Estimated by a model fitted to DFT

| Compound | Space group | Case | Theory | Result |
|---|---|---|---|---|
| α-Al2O3 | - | extra Cu atom between lattice sites and Hf substituting for Al side by side | ML-HSE06 | E_B (neutral) 2.36 eV |
| zinc-blende GaAs | - | Cl on As's site next to Y on Ga's site | ML-HSE06 | complex binding energy for total charge 0 0.62 eV |
| hexagonal GaN | - | complex of substitutional F on the N sublattice and a Sn atom occupying a Ga site | ML-HSE06 | binding energy with pair and constituents neutral 1.11 eV |
| 3C-SiC | F-43m | Be_C-O_C complex | surrogate HSE06 | binding energy for all-neutral constituents 4.15 eV |